Estimated by a model fitted to DFT

Calculations on barium (110) on molybdenum disilicide (101) (molybdenum disilicide type) with surrogate r2SCAN+rVV10 (remark: this method has passed no lab check, and failed one on pairs that react) yield a work of separation (WoS) of 2.05 J/m2.

With surrogate r2SCAN+rVV10, we obtain for cerium (001) on ruthenium dioxide (110) (rutile type) (remark: this method has passed no lab check, and failed one on pairs that react) a work of separation (WoS) of 5.4 J/m2.

Calculations on a film of niobium-germanium (100) on Mo$_3$Ga (111) with surrogate r2SCAN+rVV10 yield a work of interfacial separation of 4.68 J/m2.

With surrogate r2SCAN+rVV10, we obtain for a film of nickel germanide (011) on Cu$_2$MgSiSe$_4$ (010) (remark: this method failed a lab check: work of separation) a work of interfacial separation of 0.72 J/m2.

With surrogate r2SCAN+rVV10, we obtain for a film of lithium nitride (11$\bar{2}$0) on dicalcium stannide (001) a work of interfacial separation of 1.16 J/m2.

Calculations on I4/mcm Mo5Si3(101) on P42/mnm MgF2(101) with surrogate r2SCAN+rVV10 (remark: this method failed a lab check: work of separation) yield a work of interfacial separation of 0.99 J/m2.

Calculations on P42/nmc Zn3P2(001) on F-43m CuBr(100) with surrogate r2SCAN+rVV10 yield a work of interfacial separation of 1.28 J/m2.

Calculations on Zr(0001) on V-ended V3Si(111) (A15 structure) with surrogate r2SCAN+rVV10 (remark: this method has passed no lab check, and failed one on pairs that react) yield a work of separation (WoS) of 4.1 J/m2.

With surrogate r2SCAN+rVV10, we obtain for an Ag₅SbS₄(010) (Cmc2₁)/RbLaS₂(0001) (R3̄m) junction a work of interfacial separation of 0.24 J/m2.

Calculations on a film of thorium monoselenide (100) on Ir$_3$Ge$_7$ (110) with surrogate r2SCAN+rVV10 yield a work of interfacial separation of 2.07 J/m2.

With surrogate r2SCAN+rVV10, we obtain for a film of titanium disilicide (001) [Cmcm] on scandium diboride (11$\bar{2}$0) a work of interfacial separation of 3.21 J/m2.

With surrogate r2SCAN+rVV10, we obtain for a film of thulium (0001) on iridium (110) a work of interfacial separation of 5.46 J/m2.